Estimates, from a fitted model

For each compound: ML-estimated Vickers hardness [GPa]; ML-estimated Debye characteristic temperature [K]; ML-estimated incompressibility [GPa]; ML-estimated average volume per atom [Å³/atom]; ML-estimated total thermal conductivity [W/m·K]
CdCr 1.72 272 80 17.50 15.5
HoNd₂O₇Ta 8.5 420 150 13.87 1.07
CdGe₂Yb₂ 3.60 221 72 22.1 9.8
Hf₀.₆₂Nb₀.₃₈B₂ 19.6 738 260 9.47 92
Cu₀.₀₃As₁.₉₄Te₂.₇₉Se₀.₁₅ 1.17 181 33 28.3 0.90
Ga7Rh2 5.1 319 100 16.91 4.97
Ti₀.₃₃Al₀.₆₇N 24.9 898 220 9.62 27.2
GeLaRh 4.24 231 100 21.7 4.87
Ni₀.₉Cr₀.₁ 1.75 463 200 11.01 44.1
Pd2.93Rh3.07 0.79 381 230 14.20 105
Hf₂Ir₂.₂₅Rh₀.₇₅ 8.4 272 240 16.58 15.0
La₀.₄₄Ho₀.₅₆ 0.55 159 35 33.5 9.5
CeF₂P₂S₆ 2.12 227 22 23.0 1.42
BRh₃Sr 5.2 301 150 15.25 23.6
AlCCr₃ [Pm3̄m, cubic] 8.9 601 170 11.43 11.8
CuGeS2 3.90 330 73 19.23 3.15
Ti4AlBi3 3.34 250 90 20.7 3.24
Rh₇Ti₃ [Im3̄m, cubic] 5.1 396 220 14.22 19.5
Ge₀.₂Tl₀.₈ 0.393 87.5 35 27.6 17.8
Co₂Gd₅ [C2/c, monoclinic] 1.93 180 44 25.8 2.22
AlFe₁.₉₃Ni₀.₀₇B₂ 9.4 684 160 9.33 17.3
La3Al0.03Pb0.97C [Pm-3m] 2.97 222 61 28.6 5.7
MgSi2 5.0 462 63 20.1 15.0
tellurium(II) oxide 2.74 221 34 18.92 4.32
Ag₂CdSSnTe₃ 1.38 158 40 30.1 0.55
Bi₂O₂Pb₂S₃ [P3̄m1, trigonal] 1.00 184 59 22.0 1.05
Pb₀.₉₅Fe₀.₀₆Nb₁.₉₄Ti₀.₀₅Ta₀.₀₁O₆ 4.57 362 120 13.47 1.51
Al₇FeHo₃ 5.5 399 90 18.70 15.7
BaSmAgS3 2.25 249 54 24.8 1.01
CdSnTb₄ 2.45 208 57 27.9 3.19
O1.48Hf1.52 16.3 421 230 12.13 12.6
N₇Ni₃ 9.5 545 140 9.19 21.0